ML-r2SCAN+rVV10 predicts that amorphous Zr₀.₇₃La₀.₂₇O₀.₄₇₇N₀.₉₂₅ (remark: a learned potential made the glass) has an energy of formation from the elements of -2.34 eV atom⁻¹.